At the ML-hybrid DFT (HSE06) level, HfSc2K2Te6 [C2/m] shows a predicted energy gap of 1.19 eV.
At the ML-GW (G0W0@HSE06) level, Nb2Al2GeWO12 [P-1] shows a predicted energy gap of 2.78 eV.